Estimates, from a fitted model

Near room temperature, the ML-estimated shear wave velocity of Cl4.6Re0.4Si3 is 1.74 mm/μs.